Machine-learning estimates for possibly hypothetical materials (not calculations):

orthorhombic SrCu2GeS4 (No. 31), (010) facet
functional: ML-DFT (r2SCAN)
γ_surf: 0.24 J/m2

tetragonal KBiSe2 (No. 92), (102) facet
functional: ML-r2SCAN+rVV10
E_vac − E_VBM: 4.64 eV

NbMoPdRu3MgSn (P4/nmm), (100) surface
functional: ML-DFT (PBEsol)
work function Φ: 4.49 eV

CaSnSe2 (P21/c)
functional: ML-r2SCAN+rVV10
valence-band hole effective mass: 0.280 m_e

monoclinic Rb2TcMnCl8 (No. 10)
functional: ML-hybrid DFT (HSE06)
estimated bandgap energy: 1.70 eV

HfSeTe bilayer
functional: ML-r2SCAN+rVV10
remark: this method failed a lab check
ideal work of separation: 0.292 J/m2

RuAl(110) on Al2O3(0001) (corundum structure)
functional: ML-r2SCAN+rVV10 with HSE06 band edges
Schottky barrier height for electrons: 5.08 eV

triclinic KAl3As2SeS (No. 2)
functional: ML-DD-r2SCANH with spin-orbit coupling
estimated bandgap energy: 3.25 eV

Se-Te-Ge glass (11 at.% Te and 10 at.% Ge, balance Se)
functional: ML-DFT (r2SCAN)
remark: a learned potential made the glass
εs: 10.6

SrScCuTe3 (Cmcm), (130) surface
functional: ML-DFT (r2SCAN)
γ_surf: 0.35 J/m2

In0.8125Ga0.1875As0.3125P0.6875/CdSe0.625Te0.375 on InP(001)
functional: ML-HSE06 with spin–orbit coupling
remark: this method failed a lab check
ΔEv (In0.8125Ga0.1875As0.3125P0.6875 relative to CdSe0.625Te0.375): -0.12 eV

VFe9Co2Si4 (R-3m)
functional: ML-DFT (r2SCAN)
estimated bandgap energy: 0.00 eV

triclinic FrRb3Ni2Te6 (No. 2)
functional: ML-r2SCAN+rVV10
E_f: -0.70 eV per atom

tetragonal TiWSi6 (No. 123)
functional: ML-DFT (r2SCAN)
shear modulus of elasticity: 147 GPa

monoclinic NaInSn2Se6 (No. 9)
functional: ML-HSEsol
static dielectric constant κ: 9.3

orthorhombic Zr2Ir5Se3 (No. 36)
functional: ML-DFT (r2SCAN)
E_f: -0.62 eV per atom

Sn3Pt2O4F6 (Pmm2)
functional: ML-hybrid DFT (HSE06)
estimated bandgap energy: 1.50 eV

Pd (110)/Bi2Te3 monolayer contact
functional: ML-r2SCAN+rVV10
rigid work of separation: 2.61 J/m2

orthorhombic ZnCd3As7 (No. 33), Cd_As–As_Cd double antisite, charge: 0
functional: ML-DFT (r2SCAN)
energy cost of swapping two nearby atoms: 1.64 eV

P63/mmc NiSb (10-11)/I4mm Pb2ZrTiO6 (110) [perovskite (100)] stack
functional: ML-r2SCAN+rVV10 with HSE06 band edges
remark: this method failed a lab check
Schottky barrier height for electrons: 1.17 eV

silicon yttrium oxide glass (Y/(Si+Y) = 0.32)
functional: an ML model of a learned potential
density (d): 3.17 g cm⁻³

orthorhombic TiPrGe2 (No. 62), (100) facet
functional: ML-DFT (r2SCAN)
γ_surf: 1.21 J/m2

Cd (0001)/Y2Si2O7 (111) interface
functional: ML-r2SCAN+rVV10 with HSE06 band edges
Schottky barrier height for electrons: 2.40 eV

cubic SrPbTi2O6 (No. 225), (331) facet
functional: ML-r2SCAN+U
E_vac − E_VBM: 6.10 eV